Note: every value here is a machine-learned estimate of the named method's result; none was calculated or measured. Some random noise has been added.

Result for the Te_Ge substitutional defect at the interface of Ge(111) with an overlayer of GdSi2 (remark: an idealized interface), estimated r2SCAN level, interfacial segregation energy (energy at the preferred interface site, taking the semiconductor interior as zero): -2.9 eV.
This section concerns Te substituting for Si at the plane of contact between amorphous Y0.6B0.4O1.5 and Si(001) (remark: an idealized interface; a learned potential made the glass), whose bulk-to-interface segregation energy in estimated r2SCAN is about -0.90 eV.
[estimated r2SCAN] The interface segregation energy (lowest-energy interface site minus semiconductor bulk site) for Sb on the Si sublattice at the Cd/Si(111) interface (remark: an idealized interface) is -1.2 eV.
If estimated HSE06 is used for the Cr_i defect trapped by a vacancy decorated with two Sn on adjacent substitutional sites in Ge (Fd-3m), the resulting interstitial detachment energy (cost of moving the added interstitial far from the cluster, all species neutral) is 2.07 eV.
The predicted bulk-to-interface segregation energy for the F_i defect at the buried interface of Sn-covered SiGe(110) (remark: an idealized interface), using estimated r2SCAN, is about -1.3 eV.
The entry for the complex formed when an interstitial Fe atom joins a cluster of two Ge substituted next to a vacancy in silicon records the estimated HSE06 neutral-interstitial binding energy as 3.4 eV.
Estimated r2SCAN puts the work of separation after relaxation for Pd(111) on rock salt-type CaO(110) with S impurities at 1.2e15 cm⁻² between them (remark: not checked against measurements) at 0.7 J/m².
Density functional theory with estimated HSE06 puts the defect-pair binding energy (all species neutral, positive for attraction) for the Cd-on-Ge substitution directly beside an extra Au atom between lattice sites in SiGe, ordered as zinc blende (the real alloy is random) at 1.4 eV.
What does estimated r2SCAN+rVV10 give for the impurity-modified work of separation of an interface holding an amount of Cl equivalent to 3/4 ML between Al(111) and HfC(110) (rock salt structure) (remark: this method has passed no lab check, and failed one on pairs that react)? about 1.5 J/m².
The estimated r2SCAN result for the dopant segregation energy of the Pd_i defect at the boundary between Ge(111) and a film of In (remark: an idealized interface) is -2.2 eV.
